# Learned estimates of DFT results for possibly hypothetical materials (not simulated directly)

* glassy Ge19Si14Sb7Te60 (at.%): ML-r2SCAN+rVV10 (remark: a learned potential made the glass) E_form 0.0 eV per atom
* amorphous Sn74Ta16Sb10 oxide: ML-r2SCAN+rVV10 (remark: a learned potential made the glass) E_form -1.9 eV per atom
* glassy (SiO2)0.851(B2O3)0.109(Al2O3)0.04: ML-r2SCAN+rVV10 (remark: a learned potential made the glass) E_form -2.9 eV per atom
* glassy (SiO2)0.575(Bi2O3)0.198(GeO2)0.228: ML-r2SCAN+rVV10 (remark: a learned potential made the glass) E_form -2.2 eV per atom
* amorphous Y37Al29Ti34: ML-r2SCAN (remark: a learned potential made the glass) E_form -0.1 eV per atom
* amorphous Si89Ca11 oxynitride with 15% N: ML-r2SCAN+rVV10 (remark: a learned potential made the glass) E_form -2.7 eV per atom
* glassy Si0.76La0.24O1.34N0.36: ML-r2SCAN+rVV10 (remark: a learned potential made the glass) E_form -2.7 eV per atom
* amorphous Hf75Zr19Si6 oxide: ML-r2SCAN+rVV10 (remark: a learned potential made the glass) E_form -3.7 eV per atom